The numbers that follow are not calculations or measurements: all are machine-learned estimates of what the specified method would give. Some random noise has been added.

If you need the pair dissociation energy (energy needed to split the neutral pair into isolated neutral defects) for the Co-on-Ge substitution in the first coordination shell of the Co interstitial in germanium, ML-HSE06 gives 1.5 eV.
For SiGe (F-43m) containing one B atom in place of a host Ge atom and Ca at a site normally held by Si as nearest neighbours, we find the ML-HSE06 defect binding energy (pair and separate parts all uncharged, positive means bound) to be about 0.97 eV.
In this work, the binding energy of the added interstitial for Ge containing one Ru atom in an interstitial position attached to a vacancy with two C on neighbouring lattice sites (remark: all defects neutral) at the ML-HSE06 level is about 3.8 eV.
Within ML-HSE06, the total binding energy (neutral cluster relative to all its separate neutral parts, positive if bound) for a cluster of three P and one Bi substituted next to a vacancy in Si (Fd-3m) comes to 7.32 eV.
System: a vacant site bordered by four Be in substitutional positions in germanium with an interstitial vanadium atom attached; functional: ML-HSE06; attachment energy (one extra neutral interstitial joining a neutral cluster, positive if bound): 2.1 eV.
